# Neural-network predictions (not calculations)

Task: estimate the ML-r²SCAN result for GaVAl2MnTi3 [P2].
Answer: plasma frequency 1.77 eV

Task: estimate the ML-r²SCAN result for Ba2SrB2O6 [C2/c].
Answer: electronic permittivity by r2SCAN 3.08

Q: What does ML-r²SCAN give for amorphous La38Ga30Se32 (remark: a learned potential made the glass)?
A: The static dielectric constant is 21.7.

Task: estimate the ML-r²SCAN with HSE06 band edges result for silicon(111) covered by PtZn (remark: this method failed a lab check).
Answer: electron barrier 0.69 eV

Q: What does ML-r²SCAN give for an isolated Cu impurity in elemental tin [I41/amd]?
A: The heat of solution from its element is 0.75 eV.

Q: What does ML-r²SCAN give for Si0.79Al0.21O1.676N0.146 glass (remark: a learned potential made the glass)?
A: The formation energy is -2.75 eV/atom.

Task: estimate the ML-HSE06 + SOC result for the SiGe (Ge fraction 0.90625)/SiGe (Ge fraction 0.875) heterojunction on a (001) Si0.75Ge0.25 substrate (remark: this method failed a lab check).
Answer: hole barrier from the first layer into the second 0.03 eV

Task: estimate the ML-RPBE result for the (110) face of Al2Lu6C [P4/mmm].
Answer: adsorption energy of COOH by RPBE -2.62 eV

Q: What does ML-r²SCAN give for amorphous Hf87B13 oxynitride with 14% N (remark: a learned potential made the glass)?
A: The static dielectric constant is 19.0.

Task: estimate the ML-r²SCAN with HSE06 band edges result for Co_{Zn} in zinc aluminate [Fd-3m] (remark: further charges may be stable).
Answer: transition level above valence band (+1/0) 1.90 eV

Task: estimate the ML-r²SCAN result for Fe11IF36 [Cc].
Answer: bulk modulus 29.0 GPa

Task: estimate the ML-r²SCAN result for the (011) face of Sc2ZnO4 [Imma] (from the bulk band edges).
Answer: ionization potential 4.91 eV

Task: estimate the ML-r²SCAN result for 73SrO-23ZrO2-4HfO2 glass (mol%) (remark: a learned potential made the glass).
Answer: static dielectric constant 15.3

Q: What does ML-r²SCAN+rVV10 with HSE06 band edges give for the niobium disulfide/single-layer bismuth oxyiodide contact (remark: this method failed a lab check)?
A: The electron barrier is 1.31 eV.

Task: estimate the ML-r²SCAN+rVV10 with HSE06 band edges result for the hexagonal SrAgP(10-10)/anosovite-type tantalum(V) nitride (001) heterojunction.
Answer: valence offset (film less substrate) 1.89 eV

Q: What does ML-HSE give for Mo2AgTl3O8 [P-3m1]?
A: The predicted band gap is 4.22 eV.